ML-r²SCAN+rVV10 predicts that Pnma SrSnO3(010) on Pm-3m FeCo(110) (remark: this method failed a lab check) has a work of separation of 2.43 J/m².

ML-r2SCAN gives the (100) surface of BiMo2O7 (space group P21) a surface energy of 0.35 J/m2.

ML-r2SCAN predicts that AuNb4 (space group Cmme, orthorhombic) has a predicted band gap of 0.00 eV.

ML-r²SCAN+rVV10 predicts that amorphous lutetium-zinc alloy (87 at.% Lu and 13 at.% Zn) (remark: a learned potential made the glass) has a Young's modulus of 53 GPa.

ML-r2SCAN gives Au3In in contact with CdSe(0001) an interface energy of 0.28 J/m².

ML-r²SCAN+rVV10 gives YIn2AlSe6 (space group C2/c) a mean electron mass of 0.44 m_e.

ML-r2SCAN gives the (130) facet of Ga2In5Ba (space group Immm, orthorhombic) a surface energy of 0.46 J/m2.

ML-HSE06 gives a ruthenium-on-vanadium substitution in VGaSr2O6 (space group I4/m, tetragonal) (remark: further charges may be stable) a transition level above valence band (0/-1) of 2.21 eV.

ML-r²SCAN+rVV10 with HSE06 band edges gives Ca4As2O(001) (I4/mmm) on top of MgCl2(0001) (P-3m1) a valence offset (film less substrate) of 5.43 eV.

ML-r²SCANh gives CoGa5B6O18 (space group P-3, trigonal) a static permittivity of 9.1.

ML-PBEsol with spin–orbit coupling gives CoPd3 (space group I4/mmm) a phonon-limited resistivity at 300 K of 6.0 μΩ cm.

ML-r²SCAN with HSE06 band edges gives a magnesium-on-aluminum substitution in AlP (space group F-43m, cubic) (defect formation energy minimized over growth conditions) (remark: further charges may be stable) a formation energy with Fermi level in mid gap of 0.84 eV.

ML-HSE06 gives a-Si22.4Al13.1O64.5 (remark: a learned potential made the glass) a predicted gap with tail states of 5.86 eV.

ML-r2SCAN gives Al2Cu2Ag3Mo (space group Pmm2) an energy of formation of -0.02 eV/atom.

ML-r²SCAN+rVV10 predicts that amorphous germanium-tellurium-sulfur (46 at.% Ge, 20 at.% Te and 34 at.% S) (remark: a learned potential made the glass) has a Young's modulus of 28.6 GPa.

ML-r²SCAN+rVV10 with HSE06 band edges gives a chlorine-on-fluorine substitution in C8H4F3N (space group P2_1/c, monoclinic) (remark: further charges may be stable) a transition level above valence band (+1/0) of 0.51 eV.